Machine-learning estimates, not calculations

| formula | space group | system | method | remark | result |
|---|---|---|---|---|---|
| diamond cubic Si | Fd-3m | Ag on Si's site next to Zn on Si's site | ML-HSE06 hybrid DFT | shallow levels aren't counted | transition level above valence band (0/-1) 0.42 eV |
| monoclinic ZrO2 | - | (Be_Zr + Ni_Zr) complex | surrogate HSE06 hybrid DFT | shallow levels aren't counted | transition level above valence band (+1/0) 0.63 eV |
| baddeleyite-type HfO2 | - | (O_Hf + Sn_Hf) complex | ML-estimated HSE06 hybrid DFT | - | binding energy (positive if they attract) (O_Hf(-4) + Sn_Hf(-2) → O_Hf–Sn_Hf(-6)) -0.34 eV |
| α-Al2O3 | R-3c | Ti on Al's site next to interstitial C | ML-predicted HSE06 hybrid DFT | - | binding energy (positive if they attract) (between neutral defects) 1.19 eV |